Rough figures, taken from calculations and perturbed at random

approximate r2SCAN predicts that Pd atom at an interstitial site [+2] in MgO in Fm-3m (rock-salt) has a long-range migration barrier (in all three dimensions) of 1.12 eV.